{"formula": "V3Sn2", "sg": "Pnma", "case": "(101) face", "xc": "ML-r²SCAN", "tensile surface stress averaged over directions [N/m]": 1.13}
{"formula": "Zn4WIn3", "sg": "P4/mmm", "xc": "ML-r²SCAN", "elastic constant (C33) [GPa]": 122}